{"compound": "SrS(100) on AlNbO4(001)", "method": "ML-r²SCAN+rVV10", "remark": "this method failed a lab check", "work of separation [J/m²]": 0.49}